## MoO2(100) [P2_1/c]/V5Si3(100) [I4/mcm] interface
ML-r²SCAN+rVV10 results
remark: this method failed a lab check
work of separation: 3.3 J/m²

## Y6VMo2Se8 in P-1, #2
ML-r²SCAN+rVV10 results
bulk modulus: 76 GPa

## BaGeS3 in I41/a
ML-r²SCAN and r²SCAN+rVV10 results
electronic permittivity: 5.0

## In0.5Ga0.5P0.125Sb0.875/AlxGa1−xSb (x = 0.6875) heterostructure, coherently strained to (001)-oriented GaAs0.25Sb0.75
ML-HSE06 + spin-orbit coupling results
remark: this method failed a lab check
electron barrier from the first layer into the second: 0.4 eV

## monolayer WSi2N4 on HfSiS
ML-r²SCAN+rVV10 with HSE06 band edges results
remark: this method failed a lab check
electron barrier: 1.8 eV

## dibarium germanate in P2_1/m, #11, (10-1) face
ML-DFT-r2SCAN results
ionization energy: 4.5 eV

## YEr2Co4Ge4Ru2Cl2 in P4/nmm, #129
ML-DFT-r2SCAN results
shear modulus: 54 GPa

## amorphous cobalt-iron-tantalum-gallium (51 at.% Co, 25 at.% Fe, 15 at.% Ta and 9 at.% Ga)
ML-DFT-r2SCAN results
remark: a learned potential made the glass
density: 10.3 g/cm³